Ba₄RhPd (space group C2/c, #15) by ML-r2SCAN+rVV10 => heat of formation -0.28 eV atom⁻¹
Na₁₄Li₂Sc₂Bi (space group I4/mcm, #140) by ML-r2SCAN => heat of formation -0.04 eV atom⁻¹